Surrogate-model predictions

According to ML-predicted r2SCAN+rVV10, R-3m Cs2O(0001) on Pa-3 SrN2O6(111) has a work of interfacial separation of 0.5 J/m².

At the ML-predicted r2SCAN+rVV10 level, P63/mmc Co(10-10) on P-421m AgYTe2(100) (remark: this method failed a lab check: work of separation) shows a work of interfacial separation of 1.7 J/m².

According to ML-predicted r2SCAN+rVV10, cubic hafnium nitride (100) deposited on B2 YAg(111) has a work of interfacial separation of 1.9 J/m².

According to ML-predicted r2SCAN+rVV10, CsCl-type NdCd(100) deposited on antifluorite sodium oxide (110) (remark: this method failed a lab check: work of separation) has a work of interfacial separation of 1.6 J/m².

According to ML-predicted r2SCAN+rVV10, L12 NbRh3(110) deposited on cubic SrPd2(100) has a work of interfacial separation of 3.1 J/m².

At the ML-predicted r2SCAN+rVV10 level, nickel(001) on Sr-terminated SrVO3(001) (cubic perovskite type) (remark: this method has passed no lab check, and failed one on pairs that react) shows a work of separation (WoS) of 1.4 J/m².

According to ML-predicted r2SCAN+rVV10, Fm-3m Pt(110) on P-3m1 Sc2C(0001) has a work of interfacial separation of 5.2 J/m².

According to ML-predicted r2SCAN+rVV10, cubic Mo3Ga(110) deposited on tetragonal Sr4P2O(001) (remark: this method failed a lab check: work of separation) has a work of interfacial separation of 2 J/m².

At the ML-predicted r2SCAN+rVV10 level, Fm-3m Co2MnSi(111) on I4/mmm Sm2O2Te(101) (remark: this method failed a lab check: work of separation) shows a work of interfacial separation of 2 J/m².

According to ML-predicted r2SCAN+rVV10, C2/c BiVO4(11-1) on Pmn21 Cu2CdSiS4(010) has a work of interfacial separation of 0.4 J/m².

According to ML-predicted r2SCAN+rVV10, cubic germanium(100) deposited on tetragonal BST50(110) [perovskite (100)] has a work of interfacial separation of 1 J/m².

At the ML-predicted r2SCAN+rVV10 level, fcc nickel(100) deposited on fcc silver(100) shows a work of interfacial separation of 3 J/m².

At the ML-predicted r2SCAN+rVV10 level, RuAl(110) on SrMoO3(110) (cubic perovskite structure) (remark: this method has passed no lab check, and failed one on pairs that react) shows a work of separation (WoS) of 2.1 J/m².

According to ML-predicted r2SCAN+rVV10, Fm-3m Mg2Ge(111) on R-3m RbLuS2(10-14) has a work of interfacial separation of 0.7 J/m².

According to ML-predicted r2SCAN+rVV10, hexagonal cobalt(0001) deposited on δ-ZnCl2(010) (remark: this method failed a lab check: work of separation) has a work of interfacial separation of 1 J/m².

According to ML-predicted r2SCAN+rVV10, wurtzite-derived Mg2PN3(100) deposited on hexagonal molybdenum disulfide (0001) has a work of interfacial separation of 0.5 J/m².

At the ML-predicted r2SCAN+rVV10 level, tetragonal Ga2AsP(001) [zincblende (100)] deposited on cubic germanium(100) shows a work of interfacial separation of 1.1 J/m².

At the ML-predicted r2SCAN+rVV10 level, tetragonal V3B2(201) deposited on half-Heusler VFeSb(110) (remark: this method failed a lab check: work of separation) shows a work of interfacial separation of 4.5 J/m².

According to ML-predicted r2SCAN+rVV10, cubic titanium nickel tin (100) deposited on PbFCl-type calcium hydride bromide (001) has a work of interfacial separation of 0.4 J/m².

At the ML-predicted r2SCAN+rVV10 level, fcc copper(100) deposited on cubic lithium telluride (110) (remark: this method failed a lab check: work of separation) shows a work of interfacial separation of 1.1 J/m².

According to ML-predicted r2SCAN+rVV10, cerium(001) on nickel monosilicide (011) (MnP type) (remark: this method has passed no lab check, and failed one on pairs that react) has a work of separation (WoS) of 3.3 J/m².

According to ML-predicted r2SCAN+rVV10, tetragonal ditungsten boride (101) deposited on tetragonal copper aluminum diselenide (101) (remark: this method failed a lab check: work of separation) has a work of interfacial separation of 2.4 J/m².

At the ML-predicted r2SCAN+rVV10 level, lanthanum(001) on niobium disilicide (0001) (C40 type) (remark: this method has passed no lab check, and failed one on pairs that react) shows a work of separation (WoS) of 2.6 J/m².

According to ML-predicted r2SCAN+rVV10, P-6m2 WN(0001) on Pmmn Cu3Al(021) has a work of interfacial separation of 4.7 J/m².